Machine-learning estimates, not calculations

When W2C(010) deposited on LiZnN(110) is calculated with ML-predicted r²SCAN+rVV10 (remark: this method failed a lab check: work of separation), the work of separation is 3.06 J/m².
We ran ML-predicted r²SCAN+rVV10 on Ti3O(10-11) deposited on Cd(0001) and found that its work of separation is 2.62 J/m².
We ran ML-predicted r²SCAN+rVV10 on Ba3As14(010) deposited on LaOF(100) and found that its work of separation is 0.54 J/m².
When KH(110) deposited on monoclinic Al2O3(100) is calculated with ML-predicted r²SCAN+rVV10, the work of separation is 0.85 J/m².